Surrogate-model predictions

Hf₅Al₃N(101̄0)/Zr(0001) / ML-r2SCAN+rVV10 / ideal work of separation: 3.43 J/m2
HfIr₃(111)/rhombohedral Al₂O₃(0001) / ML-r2SCAN+rVV10 (remark: this method failed a lab check: work of separation) / ideal work of separation: 2.15 J/m2
NdZn(111)/hexagonal Co(101̄1) / ML-r2SCAN+rVV10 / ideal work of separation: 3.15 J/m2
BaS₃(100)/CaZn₂P₂(0001) / ML-r2SCAN+rVV10 / ideal work of separation: 0.64 J/m2